Machine-learning estimates

With ML-r2SCAN+U shifted to the HSE06 gap, we obtain for MnLiNa₂O₄ [C2/m] an optical birefringence (λ → ∞) of 0.123.

Calculations on Rb2PdBr4 [P4/mmm] with ML-r2SCAN+rVV10 shifted to the HSE06 gap yield an optical birefringence (λ → ∞) of 0.213.

Calculations on C₁₃H₁₁I₂N₃O₃ [P2₁] with ML-r2SCAN+rVV10 shifted to the HSE06 gap yield an optical birefringence (λ → ∞) of 0.30.

Calculations on Y₂KF₇ [Cmmm] with ML-r2SCAN shifted to the HSE06 gap yield an optical birefringence (λ → ∞) of 0.0113.

Calculations on CsC₂N₂I₃ [Pmmn] with ML-r2SCAN+rVV10 shifted to the HSE06 gap yield an optical birefringence (λ → ∞) of 0.36.

Calculations on Na3Cr2NiS6 [C2/m] with ML-r2SCAN shifted to the HSE06 gap yield an optical birefringence (λ → ∞) of 0.58.

With ML-r2SCAN shifted to the HSE06 gap, we obtain for Mn₃La₄O₁₂ [Cmce] an optical birefringence (λ → ∞) of 0.067.

Calculations on AgTi4(AsO4)6 [P-1] with ML-r2SCAN shifted to the HSE06 gap yield an optical birefringence (λ → ∞) of 0.145.

With ML-r2SCAN+U+rVV10 shifted to the HSE06 gap, we obtain for Li2MnZn2IrCl12 [Cm] an optical birefringence (λ → ∞) of 0.179.

Calculations on C₁₅H₉Cl₃O₂ [P1̄] with ML-r2SCAN+rVV10 shifted to the HSE06 gap yield an optical birefringence (λ → ∞) of 0.42.

With ML-r2SCAN shifted to the HSE06 gap, we obtain for Ag2La2SnS6 [C2/m] an optical birefringence (λ → ∞) of 0.135.

With ML-r2SCAN shifted to the HSE06 gap, we obtain for Ti₂MgY₄K₂O₁₆ [Ibam] an optical birefringence (λ → ∞) of 0.063.

With ML-r2SCAN shifted to the HSE06 gap, we obtain for ThPtPb₂O₆ [C2/m] an optical birefringence (λ → ∞) of 0.124.

Calculations on Mn₇H₁₄BiNSn₂Se₂ [P2₁] with ML-r2SCAN shifted to the HSE06 gap with spin–orbit coupling yield an optical birefringence (λ → ∞) of 0.125.

Calculations on OsTl₂O₅ [P2₁/c] with ML-r2SCAN shifted to the HSE06 gap yield an optical birefringence (λ → ∞) of 0.154.

With ML-r2SCAN shifted to the HSE06 gap, we obtain for Ga₁₅LaO₂₄ [C2] an optical birefringence (λ → ∞) of 0.0159.

With ML-r2SCAN+rVV10 shifted to the HSE06 gap, we obtain for KYCd2Te4 [P-3m1] an optical birefringence (λ → ∞) of 0.135.

With ML-r2SCAN shifted to the HSE06 gap, we obtain for CdAcPO [P4/nmm] an optical birefringence (λ → ∞) of 0.118.

Calculations on Ho₃NdS₆ [P2₁/m] with ML-r2SCAN shifted to the HSE06 gap yield an optical birefringence (λ → ∞) of 0.0235.

Calculations on NaScTe₂O₈ [P3̄m1] with ML-r2SCAN shifted to the HSE06 gap yield an optical birefringence (λ → ∞) of 0.064.

Calculations on Ti₂IBr₂Cl [Pmn2₁] with ML-r2SCAN+U+rVV10 shifted to the HSE06 gap yield an optical birefringence (λ → ∞) of 0.110.

Calculations on MgK₂Po₂ [Ibam] with ML-r2SCAN+rVV10 shifted to the HSE06 gap yield an optical birefringence (λ → ∞) of 0.040.

Calculations on V₂AlTiNa₃O₁₀ [P3̄m1] with ML-r2SCAN+rVV10 shifted to the HSE06 gap yield an optical birefringence (λ → ∞) of 0.060.

With ML-r2SCAN+rVV10 shifted to the HSE06 gap, we obtain for C₄H₈N₂O₂S [P1̄] an optical birefringence (λ → ∞) of 0.37.

With ML-r2SCAN+U shifted to the HSE06 gap, we obtain for BiAgF₄ [P2₁/c] an optical birefringence (λ → ∞) of 0.040.

With ML-r2SCAN shifted to the HSE06 gap with spin–orbit coupling, we obtain for Zr₃H₆AgN₉O [P2₁/c] an optical birefringence (λ → ∞) of 0.133.

With ML-r2SCAN shifted to the HSE06 gap, we obtain for Ag2Ta2O3Cl6 [P3121] an optical birefringence (λ → ∞) of 0.038.

With ML-r2SCAN shifted to the HSE06 gap, we obtain for Cu₂GdKF₈ [I422] an optical birefringence (λ → ∞) of 0.0250.

With ML-r2SCAN+rVV10 shifted to the HSE06 gap, we obtain for LaMg2GaO5 [R32] an optical birefringence (λ → ∞) of 0.038.

Calculations on Fr2CoBr4 [I4/mmm] with ML-r2SCAN+rVV10 shifted to the HSE06 gap yield an optical birefringence (λ → ∞) of 0.0105.

With ML-r2SCAN shifted to the HSE06 gap, we obtain for Cd₃B₂O₆ [R3̄c] an optical birefringence (λ → ∞) of 0.092.

With ML-r2SCAN+U shifted to the HSE06 gap, we obtain for AcV₂O₁₄H₂Se₄ [P2₁/c] an optical birefringence (λ → ∞) of 0.100.